Machine-learning estimates, not calculations

compound & method & remark & work of separation [J/m²] \\
\hline
film of ThGe (100) [Fm-3m] on CuI (100) [F-43m] & ML-predicted r²SCAN+rVV10 & this method failed a lab check: work of separation & 1.07 \\